# Properties predicted by machine learning for possibly hypothetical materials

When RhNb2O6 (P42/mnm) is calculated with ML-r²SCAN, the incompressibility is 238 GPa.
We ran an ML model of an optimally tuned hybrid with spin-orbit coupling on K4SbP3 (P63mc) and found that its predicted electronic band gap is 2.00 eV.